Estimated by a model fitted to DFT

monoclinic ZrO2, S on the O site paired with a O vacancy in the -2 charge state by ML-predicted r2SCAN => long-range migration barrier 3.04 eV
SiC (P63mc), +4 state of diffusing Ta interstitials, 4H by ML-predicted r2SCAN => long-range migration barrier 2.06 eV